formula & symmetry & method & predicted band gap [eV] \\
\hline
La3YO6 & R3 & ML-HSE06 & 5.48 \\
Hg3O2(BCl4)I2 & P21/c & ML-HSE06 & 1.66 \\
ZnCs2Te2 & Ibam, no. 72 & ML-G0W0 with spin-orbit coupling & 3.60 \\
ZnSrAsO & P-3m1, no. 164 & ML-HSE06 & 0.66 \\
Bi3RbO4Br2 & Amm2, no. 38 & ML-DD-r2SCANH with spin-orbit coupling & 3.68 \\
Ba2As2S15 & Pba2, no. 32 & ML-HSE06 & 2.85 \\
Al5Ga3N8 & P-4 & ML-G0W0@HSE06 with spin-orbit coupling & 5.10 \\
ZrPt2O6 & P-31m, no. 162 & ML-DD-r2SCANH with spin-orbit coupling & 3.18 \\